Rough figures, taken from calculations and perturbed at random.

The short answer is that the approximate DFT-HSE06 binding energy (positive if they attract) (between neutral defects) for the complex formed by F incorporated on the O sublattice and S incorporated on the O sublattice (F_O–S_O) in alpha-quartz O2Si (P3221) (remark: the host may rearrange around F_O(0)) is about 0.53 eV.
This section concerns the complex formed by a substitutional Mg impurity and interstitial C (Mg_C–C_i) in C (Fd-3m) (remark: Mg_C–C_i(0) has rearranged away from the named sites), whose binding energy (positive if they attract) (between neutral defects) in approximate DFT-HSE06 is about 5.18 eV.
In the case of the complex formed by the H interstitial and the O interstitial (H_i–O_i) in Ge-I, the binding energy (positive if they attract) (between neutral defects) from approximate DFT-HSE06 is 1.8 eV.
For the complex formed by a Ge monovacancy and the O interstitial (V_Ge–O_i) in zincblende GeSi (an ordered alloy) (remark: v_Ge–O_i can rearrange into a lower defect; v_Ge(0) can rearrange into a lower defect), the approximate DFT-HSE06 binding energy (positive if they attract) (between neutral defects) is about 2.77 eV.
Evaluating the binding energy (positive if they attract) (between neutral defects) for the complex formed by a substitutional Bi impurity and a substitutional Te impurity (Bi_Si–Te_Si) in diamond cubic Si with approximate DFT-HSE06 gives about 0.35 eV.
For reference, the approximate DFT-HSE06 binding energy (positive if they attract) (between neutral defects) for the complex formed by Cl incorporated on the S sublattice and Cl incorporated on the S sublattice (Cl_S–Cl_S) in tungstenite (S2W) (P63/mmc) is about 0.4 eV.
Our approximate DFT-HSE06 estimate of the binding energy (positive if they attract) (between neutral defects) for Na on Ca's site next to interstitial F in CaF2 (Fm-3m) is 0.56 eV.
Using approximate DFT-HSE06, we find that the binding energy (positive if they attract) (between neutral defects) for the complex formed by Al incorporated on the Si sublattice and S incorporated on the O sublattice (Al_Si–S_O) in alpha-quartz O2Si (P3221) is about 1.82 eV.
When the complex formed by Ca incorporated on the Ga sublattice and Zn incorporated on the Ga sublattice (Ca_Ga–Zn_Ga) in β-Ga2O3 (C2/m) is treated with approximate DFT-HSE06, the binding energy (positive if they attract) (between neutral defects) is 0.6 eV.
System: the complex formed by Be incorporated on the B sublattice and an As monovacancy (Be_B–V_As) in cubic AsB (remark: Be_B–v_As can rearrange into a lower defect; v_As(0) can rearrange into a lower defect); functional: approximate DFT-HSE06; binding energy (positive if they attract) (between neutral defects): about 2.2 eV.
The approximate DFT-HSE06 prediction for the binding energy (positive if they attract) (between neutral defects) of F on O's site next to interstitial H in tetragonal SrTiO3 (I4/mcm) (remark: sensitive to the host's soft mode; the perfect host can distort, which the reference lacks) is -0.2 eV.
In approximate DFT-HSE06, the binding energy (positive if they attract) (between neutral defects) associated with B on Ga's site next to a vacancy of Ga in zinc-blende GaAs (F-43m) (remark: B_Ga–v_Ga can rearrange into a lower defect; v_Ga can rearrange into a lower defect) is 0.53 eV.
The predicted binding energy (positive if they attract) (between neutral defects) for the complex formed by Al incorporated on the Ga sublattice and Sn incorporated on the In sublattice (Al_Ga–Sn_In) in GaInO4Zn (P2/m, an ordered alloy), using approximate DFT-HSE06, is about 0.4 eV.
If approximate DFT-HSE06 is used for the complex formed by Na incorporated on the Ca sublattice and a F monovacancy (Na_Ca–V_F) in CaF2 (Fm-3m), the resulting binding energy (positive if they attract) (between neutral defects) is about 6.90 eV.
